Estimated by a model fitted to DFT

| Compound | Method | Remark | Result |
|---|---|---|---|
| ScPtSb(110) [F-43m] with a K2Pt(110) [Fm-3m] overlayer | ML-predicted r²SCAN+rVV10 | - | separation work 1.28 J m⁻² |
| Mg(0001) [P63/mmc] with a Nb2GaC(0001) [P63/mmc] overlayer | ML-predicted r²SCAN+rVV10 | - | separation work 3.23 J m⁻² |
| RbI(110) [Fm-3m] with a BeF2(10-11) [P3121] overlayer | ML-predicted r²SCAN+rVV10 | - | separation work 0.43 J m⁻² |
| Ba2In2O5(100) [Ima2] with a Zr5Te6(10-11) [P-3m1] overlayer | ML-predicted r²SCAN+rVV10 | this method failed a lab check: work of separation | separation work 2.57 J m⁻² |
| RbI(110) [Fm-3m] with a HoMg(100) [Pm-3m] overlayer | ML-predicted r²SCAN+rVV10 | this method failed a lab check: work of separation | separation work 0.46 J m⁻² |
| ScPt(110) [Pm-3m] with a NiAs(10-10) [P63/mmc] overlayer | ML-predicted r²SCAN+rVV10 | - | separation work 2.07 J m⁻² |
| Pm-3m ScF3(110) on Fm-3m Na2O(110) | ML-predicted r²SCAN+rVV10 | - | separation work 2.42 J m⁻² |
| Ta5Ge3(110) [I4/mcm] with a Re(10-11) [P63/mmc] overlayer | ML-predicted r²SCAN+rVV10 | - | separation work 5.59 J m⁻² |
| Cu2ZnSnS4(100) [I-4] with a Cu(100) [Fm-3m] overlayer | ML-predicted r²SCAN+rVV10 | this method failed a lab check: work of separation | separation work 1.62 J m⁻² |
| film of V(110) on B-type pentoxide-type Ta2O5(111) | ML-predicted r²SCAN+rVV10 | this method failed a lab check: a work of adhesion's change between two substrates | ideal work of separation (W_sep) 2.74 J m⁻² |
| F-43m InP(100) on F-43m GaAs(100) | ML-predicted r²SCAN+rVV10 | - | separation work 2.44 J m⁻² |
| MoB(001) [I41/amd] with a TiAl(110) [P4/mmm] overlayer | ML-predicted r²SCAN+rVV10 | - | separation work 4.14 J m⁻² |
| Fm-3m Cu(111) on I4/mmm NbPd3(101) | ML-predicted r²SCAN+rVV10 | - | separation work 3.57 J m⁻² |
| film of Re(0001) on C(110) (diamond type) | ML-predicted r²SCAN+rVV10 | this method failed its lab check | ideal work of separation (W_sep) 5.39 J m⁻² |
| P63/mmc AlTi4N3(0001) on R-3m B6O(10-11) | ML-predicted r²SCAN+rVV10 | this method failed a lab check: work of separation | separation work 5.31 J m⁻² |
| I4/mmm TaNi2(112) on P-3m1 SiTe2(0001) | ML-predicted r²SCAN+rVV10 | - | separation work 2.77 J m⁻² |